Calculated results with some random noise added

According to approximate HSE06, B on Ga's site next to C on N's site in wurtzite GaN (remark: B_Ga–C_N(+4) has rearranged away from the named sites; the host may rearrange around C_N(+3)) has a binding energy associated with B_Ga(+1) + C_N(+3) → B_Ga–C_N(+4) of 1.76 eV. At the approximate HSE06 level, a nearest-neighbor pair of Cl in place of one C atom and Be substituting for Si in 4H-SiC shows a binding energy (positive if they attract) (between neutral defects) of 7.06 eV. According to approximate HSE06, Al at a Zr site paired with Ca substituting for Zr in monoclinic ZrO2 (remark: the host may rearrange around Al_Zr–Ca_Zr(-1); the host may rearrange around Ca_Zr(0)) has a fixed-charge binding energy for Al_Zr(-1) + Ca_Zr(0) → Al_Zr–Ca_Zr(-1) of 1.22 eV. At the approximate HSE06 level, a complex of Te occupying one Sb site and one Si atom in place of a host Sb atom at nearest-neighbour separation in zinc-blende GaSb shows an energy released by the reaction Si_Sb(-1) + Te_Sb(+1) → Si_Sb–Te_Sb(0) of 0.28 eV. At the approximate HSE06 level, Be replacing a Ga atom paired with Ga in place of one As atom in ZB GaAs (remark: at or just beyond a band edge in HSE06) shows a E_C − ε(-2/-3) of -0.09 eV. According to approximate HSE06, a carbon atom occupying a boron site next to oxygen on the nitrogen site in zinc-blende BN (remark: C_B–O_N(-3) has rearranged away from the named sites; some electrons of C_B–O_N(-3) may be the host's own) has a binding energy for E_F pinned at the conduction band's bottom of 2.23 eV. At the approximate HSE06 level, the F interstitial adjacent to Sc on the Hf sublattice in monoclinic HfO2 (remark: Sc_Hf–F_i(0) can rearrange into a lower defect; the host may rearrange around Sc_Hf–F_i(0); Sc_Hf–F_i can rearrange into a lower defect; the host may rearrange around F_i(0); F_i can rearrange into a lower defect) shows a binding energy (attraction positive) for Sc_Hf(0) + F_i(0) → Sc_Hf–F_i(0) of 1.06 eV. At the approximate HSE06 level, a Mg_Al substitution next to Si in place of one Al atom in sapphire (Al2O3) (remark: some electrons of Mg_Al–Si_Al(-4) may be the host's own; some electrons of Si_Al(-3) may be the host's own) shows a binding energy (positive if they attract) (Mg_Al(-1) + Si_Al(-3) → Mg_Al–Si_Al(-4)) of -0.6 eV. At the approximate HSE06 level, a complex of In in place of one Si atom and a H_i interstitial in diamond cubic Si (Fd-3m) shows a binding energy of the 0 complex of 0.87 eV.